Surrogate-model predictions

At the ML-r2SCAN+rVV10 level, Ni3Si(110)/ZnF2(101) (remark: this method failed a lab check: work of separation) shows a W_sep of 1.21 J/m2.
At the ML-r2SCAN+rVV10 level, NbGe2(10-10)/Ni3Sn4(20-1) shows a W_sep of 2.4 J/m2.
According to ML-r2SCAN+rVV10, R-3m LiPb(01-12) on P-6m2 TaN(10-10) has a W_sep of 1.19 J/m2.
According to ML-r2SCAN+rVV10, Pd(100)/NaI(100) (remark: this method failed a lab check: work of separation) has a W_sep of 0.92 J/m2.
At the ML-r2SCAN+rVV10 level, TiTc(100)/HfSiS(001) shows a W_sep of 2.19 J/m2.
According to ML-r2SCAN+rVV10, Cmce P(010) on Fd-3m Si(110) has a W_sep of 0.85 J/m2.
According to ML-r2SCAN+rVV10, monoclinic MoO2(010)/HoS(100) has a W_sep of 1.93 J/m2.
According to ML-r2SCAN+rVV10, VN(100)/TaAs(103) has a W_sep of 1.15 J/m2.
According to ML-r2SCAN+rVV10, bcc W(110)/Gd2BiO2(103) has a W_sep of 2.61 J/m2.
At the ML-r2SCAN+rVV10 level, TaC(100)/V2C(111) shows a W_sep of 3.37 J/m2.
According to ML-r2SCAN+rVV10, Ru2B3(10-11)/GaSb(100) (remark: this method failed a lab check: work of separation) has a W_sep of 2.13 J/m2.
At the ML-r2SCAN+rVV10 level, NbIr3(110)/InBr(010) (remark: this method failed a lab check: work of separation) shows a W_sep of 1.84 J/m2.
At the ML-r2SCAN+rVV10 level, V3Sn(100)/CaO(100) (remark: this method failed a lab check: work of separation) shows a W_sep of 1.72 J/m2.
At the ML-r2SCAN+rVV10 level, Cr3C2(001)/SiS2(010) (remark: this method failed a lab check: work of separation) shows a W_sep of 1.74 J/m2.
According to ML-r2SCAN+rVV10, Cmcm YGe3(010) on C2/m Sb2AsS2(20-1) (remark: this method failed a lab check: work of separation) has a W_sep of 1.57 J/m2.
According to ML-r2SCAN+rVV10, Pb(111)/Mg2Si(110) (remark: this method failed a lab check: work of separation) has a W_sep of 1.01 J/m2.